Learned estimates of DFT results for known or invented materials (not first-principles results)

When the β-In0.5Lu1.5O3–β-Al0.75In0.25GaO3 heterointerface, strained to β-Fe2O3 (001) is calculated with an ML model of a dielectric-dependent hybrid with spin–orbit coupling (remark: this method failed a lab check), the VBO (β-In0.5Lu1.5O3 − β-Al0.75In0.25GaO3) is 0.76 eV.

When the PbHf0.25Ti0.75O3–BaSnO3 heterointerface, strained to LaAl0.25In0.75O3 (001) is calculated with an ML model of a dielectric-dependent hybrid with spin–orbit coupling (remark: this method failed a lab check), the VBO (PbHf0.25Ti0.75O3 − BaSnO3) is 1.42 eV.

We ran an ML model of a dielectric-dependent hybrid with spin–orbit coupling on the β-AlGaO3–β-Al0.75In0.25GaO3 heterointerface, strained to β-Al0.75Ga1.25O3 (−201) (remark: this method failed a lab check) and found that its VBO (β-AlGaO3 − β-Al0.75In0.25GaO3) is -0.31 eV.

When the LaGaO3–SrSnO3 heterointerface, strained to SrTiO3 (001) is calculated with an ML model of a dielectric-dependent hybrid with spin–orbit coupling (remark: this method failed a lab check), the VBO (LaGaO3 − SrSnO3) is 0.66 eV.